Values estimated by a neural network for known or invented materials (not first-principles results).

Crystal	Functional	Remark	Result
glassy Ga₁₇Si₁₆As₁₈Se₄₉ (at.%)	ML-r²SCAN+D3	a learned potential made the glass	predicted Eg (without band tails) 1.86 eV
glassy (SrO)₀.₅(SiO₂)₀.₄(TiO₂)₀.₁	ML-r2SCAN	a learned potential made the glass	predicted band gap including tail states 3.66 eV
amorphous S60Mg40 oxynitride with 18% N	ML-r2SCAN	a learned potential made the glass	predicted band gap including tail states 3.48 eV
glassy (SiO₂)₀.₆₇₅(Ta₂O₅)₀.₃₂₅	ML-r2SCAN	a learned potential made the glass	predicted band gap including tail states 3.99 eV